Calculated results with some random noise added

We ran approximate hybrid DFT (HSE06) on a defect pair of Sc substituting for Hf and Ta substituting for Hf in ferroelectric orthorhombic hafnium dioxide and found that its binding energy (positive if they attract) (Sc_Hf(-1) + Ta_Hf(-1) → Sc_Hf–Ta_Hf(-2)) is -0.06 eV. We ran approximate hybrid DFT (HSE06) on a defect pair of Ag substituting for Zn and Ga substituting for Zn in zinc(II) oxide (ZnO) and found that its binding energy (positive if they attract) (between neutral defects) is 1.97 eV. We ran approximate hybrid DFT (HSE06) on Ge on Ga's site next to a vacancy of O in beta-Ga2O3 in C2/m (remark: Ge_Ga–v_O(+3) has rearranged away from the named sites) and found that its binding energy (positive if they attract) (Fermi level at the host's own trapped hole's level) is -0.32 eV. When a defect pair of Y substituting for Al and interstitial N in aluminum nitride (AlN) is calculated with approximate hybrid DFT (HSE06), the binding energy (positive if they attract) (Y_Al(0) + N_i(+1) → Y_Al–N_i(+1)) is 0.05 eV. When a defect pair of C substituting for Al and F substituting for O in α-aluminium oxide in R3̄c is calculated with approximate hybrid DFT (HSE06) (remark: C_Al–F_O(-3) has rearranged away from the named sites; C_Al–F_O can rearrange into a lower defect; the host may rearrange around C_Al(-3)), the binding energy (positive if they attract) (C_Al(-3) + F_O(0) → C_Al–F_O(-3)) is 5.34 eV. We ran approximate hybrid DFT (HSE06) on a defect pair of Mn substituting for Ga and a vacancy on the N sublattice in gallium(III) nitride (GaN) and found that its binding energy (positive if they attract) (Mn_Ga(-1) + v_N(+1) → Mn_Ga–v_N(0)) is 1.09 eV. We ran approximate hybrid DFT (HSE06) on Zr on Si's site next to a vacancy of O in α-quartz SiO2 in P3221 (remark: Zr_Si–v_O(+2) may not be converged) and found that its binding energy (positive if they attract) (Fermi level at the valence band's top) is 1.6 eV. We ran approximate hybrid DFT (HSE06) on interstitial H next to interstitial O in bixbyite In2O3 in Ia-3 and found that its binding energy (positive if they attract) (H_i(+1) + O_i(+1) → H_i–O_i(+2)) is -0.45 eV. When a defect pair of Al substituting for Si and Cl substituting for C in 4H-silicon carbide in P6₃mc is calculated with approximate hybrid DFT (HSE06), the binding energy (positive if they attract) (Al_Si(-1) + Cl_C(+2) → Al_Si–Cl_C(+1)) is 1.12 eV. When La on Zr's site next to Y on Hf's site in HfZrO4 in Pc (an ordered alloy) is calculated with approximate hybrid DFT (HSE06), the binding energy (positive if they attract) (La_Zr(0) + Y_Hf(0) → La_Zr–Y_Hf(0)) is 0.65 eV. When a defect pair of C substituting for Si and a vacancy on the Ge sublattice in zinc-blende Si₀.₅Ge₀.₅ (ordered arrangement of the alloy atoms) is calculated with approximate hybrid DFT (HSE06) (remark: C_Si–v_Ge(-1) can rearrange into a lower defect; C_Si(0) can rearrange into a lower defect; v_Ge(-1) can rearrange into a lower defect), the binding energy (positive if they attract) (Fermi level at mid-gap) is 1.05 eV. When a defect pair of O substituting for N and a vacancy on the N sublattice in β-silicon nitride is calculated with approximate hybrid DFT (HSE06), the binding energy (positive if they attract) (O_N(+1) + v_N(+1) → O_N–v_N(+2)) is -0.55 eV. We ran approximate hybrid DFT (HSE06) on Bi on Si's site next to Te on Si's site in diamond cubic Si in Fd-3m and found that its binding energy (positive if they attract) (Fermi level at the valence band's top) is -0.87 eV. We ran approximate hybrid DFT (HSE06) on a defect pair of Ag substituting for Cd and In substituting for Cd in cadmium telluride (CdTe) and found that its binding energy (positive if they attract) (Fermi level at the conduction band's bottom) is 0.42 eV. We ran approximate hybrid DFT (HSE06) on Li on Zn's site next to a vacancy of In in InGaZnO4 in P2/m (an ordered alloy) (remark: Li_Zn–v_In(-4) may not be converged; Li_Zn–v_In can rearrange into a lower defect) and found that its binding energy (positive if they attract) (Li_Zn(-1) + v_In(-3) → Li_Zn–v_In(-4)) is -1.32 eV.